Machine-learning estimates, not calculations

According to ML-estimated HSE06, an As atom occupying an O site beside Al on the Hf site in monoclinic HfO2 has a binding energy (positive if they attract) (between neutral defects) of 3.32 eV.